ScTlGeS3 in Pnma, no. 62 was studied in ML-r2SCAN shifted to the HSE06 gap, where its theoretical maximum power conversion efficiency of a 0.5 μm thick solar cell from direct absorption equals 19.2 %.
Within ML-r2SCAN meta-GGA, Ti7As4 in C2/m, no. 12 is found to have a ρ_0λ along the best axis of 21.0 ×10⁻¹⁶ Ω m².
Cr3Li2SbO8 in P63mc, no. 186 was studied in ML-r2SCAN meta-GGA, where its maximum phonon gap width Δω_max equals 13 cm⁻¹.
Within ML-r2SCAN+rVV10 shifted to the HSE06 gap, PtSc2S4 in Fd-3m, no. 227 is found to have a direct absorption onset at α = 1 μm⁻¹ of 0.94 eV.
Within ML-r2SCAN meta-GGA, CuRhLa3 in C2/m, no. 12 is found to have a colour parameter L* of 78.5.
Within ML-r2SCAN meta-GGA, a neutral missing manganese atom in MnAsSe in P213, no. 198 (at the Mn-rich extreme) is found to have a change in net magnetic moment of -2.39 μB.
BiSr6Sb2As in P21/c, no. 14 was studied in ML-r2SCAN+rVV10, where its predicted bandgap volume deformation potential α_V equals -1.22 eV.
Within ML-r2SCAN meta-GGA, AuNi2Lu2 in C2/m, no. 12 is found to have an imaginary part of the interband dielectric function at 5 eV of 5.72.